1. MoTe2(0001) [P6_3/mmc] deposited on Co2AlSi2(11-20) [P-3m1]: ML-r²SCAN+rVV10 (remark: this method failed a lab check) work of separation 0.78 J/m²
2. BiOBr(001) [P4/nmm] deposited on NaErS2(0001) [R-3m]: ML-r²SCAN+rVV10 (remark: this method failed a lab check) work of separation 0.27 J/m²
3. HfS3(001) [P2_1/m] deposited on CuAl(001) [C2/m], fit 4: ML-r²SCAN+rVV10 (remark: this method failed a lab check) work of separation 1.31 J/m²
4. TaN(100) [Fm-3m] deposited on Ge(110) [Fd-3m], fit 2: ML-r²SCAN+rVV10 (remark: this method failed a lab check) work of separation 1.83 J/m²
5. NbN(100) [Fm-3m] deposited on RbLuSe2(11-20) [R-3m]: ML-r²SCAN+rVV10 (remark: this method failed a lab check) work of separation 0.77 J/m²
6. SnF4(001) [I4/mmm] deposited on AlAs(110) [F-43m]: ML-r²SCAN+rVV10 (remark: this method failed a lab check) work of separation 1.05 J/m²
7. In(101) [I4/mmm] deposited on TmOI(001) [P4/nmm]: ML-r²SCAN+rVV10 (remark: this method failed a lab check) work of separation 0.26 J/m²
8. YSi2(10-11) [P6/mmm] deposited on ZrS(001) [P4/nmm], fit 2: ML-r²SCAN+rVV10 (remark: this method failed a lab check) work of separation 0.83 J/m²
9. CdZnTe2(100) [P-4m2] [zincblende (110)] deposited on CuGaS2(101) [I-42d]: ML-r²SCAN+rVV10 (remark: this method failed a lab check) work of separation 0.47 J/m²
10. Li(100) [Im-3m] deposited on MoS2(0001) [R3m]: ML-r²SCAN+rVV10 (remark: this method failed a lab check) work of separation 1.01 J/m²
11. P63/mmc MoS2(0001) on P63mc MoN(10-10): ML-r²SCAN+rVV10 (remark: this method failed a lab check) work of separation 0.90 J/m²
12. PaN(111) [Fm-3m] deposited on Ti2N(111) [P4_2/mnm]: ML-r²SCAN+rVV10 (remark: this method failed a lab check) work of separation 4.05 J/m²